# Estimates from a network trained on simulations for real and hypothetical materials (not simulated directly)

ML-r2SCAN and r2SCAN+rVV10 gives orthorhombic CsPdF3 in Ibam an electronic permittivity of 2.87. ML-r2SCAN+rVV10 predicts that hexagonal Nb2N3 in P-6m2 has a plasma frequency of 3.09 eV. ML-r2SCAN predicts that the (411) surface of Zr4NbRh3 in I4/mcm has an adsorption energy of CO by r2SCAN of -3.15 eV. ML-r2SCAN gives Sr2Al2O5 in Pbca a static dielectric constant of 10.0. ML-r2SCAN predicts that Zn2InSbSe2 in Imm2 has an electronic permittivity by r2SCAN of 9.0. ML-r2SCAN predicts that orthorhombic Y6In4Ge4As3Se9 in Pmm2 has a resistivity at 300 K of 30.3 μΩ cm. ML-r2SCAN gives a (1 0 3)-oriented surface of tetragonal Pr2TiIr4O13 in I4/mmm a surface energy of 1.54 J/m². ML-r2SCAN+rVV10 gives the (10-11) surface of Ba2SeS in P3m1 an ionization potential of 4.52 eV. an ML model of a learned potential predicts that amorphous Se70Sc20La10 oxynitride with 40% N has a density of 4.21 g/cm³. ML-HSE06 predicts that Na5Cr(PO4)2F2 in P-3 has an estimated band gap of 5.35 eV. ML-r2SCAN gives a (1 0 -1)-oriented surface of monoclinic HfTi5C6 in C2/m a work function of 4.47 eV. ML-r2SCAN+U predicts that C4H10ClNO in P-1 (remark: without LO-TO splitting) has a highest zone-center phonon frequency of 3377 cm⁻¹. ML-r2SCAN with HSE06 band edges predicts that Zr replacing Y in orthorhombic Y2Mo3O12 in Pba2 (remark: further charges may be stable) has a transition level above valence band (+1/0) of 4.08 eV. ML-r2SCAN+U predicts that rhombohedral RbCoO2 in R-3m has a bulk modulus of 137 GPa. ML-r2SCAN with HSE06 band edges predicts that interstitial As in Rb3AsF6 in R3 (in the growth that favours it most) (remark: further charges may be stable) has a formation energy with Fermi level in mid gap of 2.87 eV. ML-HSE06 gives orthorhombic TcGa2Sn in Imm2 an estimated band gap of 0.07 eV.